Surrogate-model predictions

Formula  Functional  Remark  W_sep [J/m²]
Pm-3m ErMg(110) on Fd-3m Si(110)  estimated r²SCAN+rVV10  this method failed a lab check: work of separation  3.1
Pnma SnSe(100) grown on P212121 Ag2GeO3(010)  estimated r²SCAN+rVV10  -  0.85
I4/mcm Ni2B(101) grown on P63/mmc Nd(0001)  estimated r²SCAN+rVV10  -  3.61
F-43m GaSb(100) grown on R-3m LaCuO2(01-12)  estimated r²SCAN+rVV10  -  0.81
NbSi2(0001) (C40 structure)–Ni(001) interface  estimated r²SCAN+rVV10  this method has passed no lab check, and failed one on pairs that react  5.04
I4/m Ti4O5(101) grown on P63/mmc Hf2S(10-10)  estimated r²SCAN+rVV10  -  2.65
Fm-3m Ag(100) grown on P63/mmc K3Sb(10-11)  estimated r²SCAN+rVV10  this method failed a lab check: work of separation  0.8
P63/mmc NiSb(10-11) grown on P4/mmm MnPt(110)  estimated r²SCAN+rVV10  -  3
P63/mmc Be(0001) grown on Fm-3m SrO(100)  estimated r²SCAN+rVV10  this method failed a lab check: work of separation  0.72
Fm-3m HfN(100) grown on P-3m1 BaMg2As2(0001)  estimated r²SCAN+rVV10  this method failed a lab check: work of separation  0.97
Pm-3m TbMg(111) grown on Pm-3n V3Ge(110)  estimated r²SCAN+rVV10  -  3.09
P4/mbm Hf3Ge2(100) on Cmcm Pd3S(001)  estimated r²SCAN+rVV10  -  3.99
Pm-3m HfIr3(110) grown on R-3m Ca2PI(10-14)  estimated r²SCAN+rVV10  this method failed a lab check: work of separation  2.07
Fm-3m HfO2(111) grown on P21/m V2O5(001)  estimated r²SCAN+rVV10  -  0.53
Pm-3m SrHg(100) grown on C2/m Nb6C5(021)  estimated r²SCAN+rVV10  -  1.9
P63/mmc Mo2GaC(10-12) grown on Pbcn W2C(101)  estimated r²SCAN+rVV10  -  4.77
P21/c Ca3WO6(001) grown on Fm-3m LiF(100)  estimated r²SCAN+rVV10  -  0.73
P3221 SiO2(10-11) grown on Fm-3m BaSe(100)  estimated r²SCAN+rVV10  -  1.45
P63/mmc NiSb(10-10) grown on I4/mmm Ba4Sb2O(101)  estimated r²SCAN+rVV10  this method failed a lab check: work of separation  0.98
Fd-3m LaRu2(110) on Pm-3m HoHg(110)  estimated r²SCAN+rVV10  -  3.1
Pm-3m Pd3Sn(100) grown on Pnma PbBr2(001)  estimated r²SCAN+rVV10  this method failed a lab check: work of separation  1.08
Fm-3m Co2MnGe(110) grown on Fm-3m HfO2(110)  estimated r²SCAN+rVV10  this method failed a lab check: work of separation  1.73
Fm-3m TiC(100) grown on R-3m KErTe2(10-14)  estimated r²SCAN+rVV10  this method failed a lab check: work of separation  0.66
Fm-3m Al(111) grown on Fm-3m ThN(111)  estimated r²SCAN+rVV10  -  2.86